Approximate values from a learned model for possibly hypothetical materials:

Y2In on In2AsP(001); ML-DFT (r2SCAN); specific interface energy γ_i -1.83 J/m2
ScCu on SiGe(110); ML-DFT (r2SCAN); specific interface energy γ_i -0.84 J/m2
LaC2 on AlGaN2(10-10); ML-DFT (r2SCAN); specific interface energy γ_i 0.81 J/m2
Lu on BP(001); ML-DFT (r2SCAN); specific interface energy γ_i -0.94 J/m2